Estimates for ideal, clean interfaces

{"formula": "Nb(110) (Im3̄m)/PtGe(101) (Pnma)", "xc": "estimated r2SCAN+rVV10", "work of separation [J/m²]": 4.02}
{"formula": "I4/mmm WSi2(001) on Pm-3n Nb3Sn(110)", "xc": "estimated r2SCAN+rVV10", "work of separation [J/m²]": 4.96}
{"formula": "ZrTe₃(001) (P2₁/m)/ZrMo₂O₈(001) (C2/c)", "xc": "estimated r2SCAN+rVV10", "remark": "this method failed a lab check: work of separation", "work of separation [J/m²]": 0.36}
{"formula": "YbSi₂(112̄1) (P6/mmm)/Nb₂B₃(010) (Cmcm)", "xc": "estimated r2SCAN+rVV10", "work of separation [J/m²]": 3.41}
{"formula": "MoS₂(0001) (R3m)/SrN₆(113) (Fddd)", "xc": "estimated r2SCAN+rVV10", "work of separation [J/m²]": 0.26}
{"formula": "ThP(100) (Fm3̄m)/Ca(100) (Fm3̄m)", "xc": "estimated r2SCAN+rVV10", "work of separation [J/m²]": 1.1}
{"formula": "TiN(001) on ScB2(10−11) (aluminium diboride structure)", "xc": "estimated r2SCAN+rVV10", "remark": "this method has passed no lab check, and failed one on pairs that react", "work of separation [J/m²]": 2.06}
{"formula": "CuAlS₂(101) (I4̄2d)/V₂O₅(001) (P2₁/m)", "xc": "estimated r2SCAN+rVV10", "work of separation [J/m²]": 0.47}
{"formula": "Ti₂GaN(101̄1) (P6₃/mmc)/RuO₂(110) (P4₂/mnm)", "xc": "estimated r2SCAN+rVV10", "work of separation [J/m²]": 3.68}
{"formula": "NdSe(100) (Fm3̄m)/BaZnO₂(011̄2) (P3₁21)", "xc": "estimated r2SCAN+rVV10", "remark": "this method failed a lab check: work of separation", "work of separation [J/m²]": 1.46}
{"formula": "ZrGe(010) (Pnma)/W₂C(010) (Pbcn)", "xc": "estimated r2SCAN+rVV10", "work of separation [J/m²]": 4.2}
{"formula": "Fm-3m YSb(100) on Fm-3m Au(100)", "xc": "estimated r2SCAN+rVV10", "work of separation [J/m²]": 1.74}
{"formula": "Pt₃Te₄(0001) (R3̄m)/Ba₅Nb₄O₁₅(0001) (P3̄m1)", "xc": "estimated r2SCAN+rVV10", "remark": "this method failed a lab check: work of separation", "work of separation [J/m²]": 0.36}
{"formula": "Li(110) on ScB2(10−11) (aluminium diboride structure)", "xc": "estimated r2SCAN+rVV10", "remark": "this method has passed no lab check, and failed one on pairs that react", "work of separation [J/m²]": 1.89}
{"formula": "I4/mmm Ca4As2O(103) on P-4m2 HgCdTe2(100) [zincblende (110)]", "xc": "estimated r2SCAN+rVV10", "work of separation [J/m²]": 1.03}
{"formula": "Ti₂AlN(0001) (P6₃/mmc)/CuInS₂(110) (I4̄2d)", "xc": "estimated r2SCAN+rVV10", "remark": "this method failed a lab check: work of separation", "work of separation [J/m²]": 3.18}
{"formula": "Ni(001) coating on NiGe(210)", "xc": "estimated r2SCAN+rVV10", "remark": "this method has passed no lab check, and failed one on pairs that react", "work of separation [J/m²]": 3.32}
{"formula": "Ti₃InN(100) (Pm3̄m)/ThRh₃(111) (Pm3̄m)", "xc": "estimated r2SCAN+rVV10", "work of separation [J/m²]": 3.71}
{"formula": "TaNi₂(001) (I4/mmm)/SrRuO₃(010) (Pnma)", "xc": "estimated r2SCAN+rVV10", "work of separation [J/m²]": 3.45}
{"formula": "W(110) coating on MoO₂(1̄01)", "xc": "estimated r2SCAN+rVV10", "remark": "this method has passed no lab check, and failed one on pairs that react", "work of separation [J/m²]": 3.24}
{"formula": "GeTe(110) (Fm3̄m)/HfO₂(001) (P4₂/nmc)", "xc": "estimated r2SCAN+rVV10", "work of separation [J/m²]": 0.36}
{"formula": "TiSb₂(112) (I4/mcm)/ZnF₂(101) (P4₂/mnm)", "xc": "estimated r2SCAN+rVV10", "remark": "this method failed a lab check: work of separation", "work of separation [J/m²]": 1.17}
{"formula": "HfB₁₂(110) (Fm3̄m)/W(110) (Pm3̄n)", "xc": "estimated r2SCAN+rVV10", "work of separation [J/m²]": 6.81}
{"formula": "P21/c Co2Al9(101) on P63/mmc Ta3AlC2(0001)", "xc": "estimated r2SCAN+rVV10", "work of separation [J/m²]": 4.47}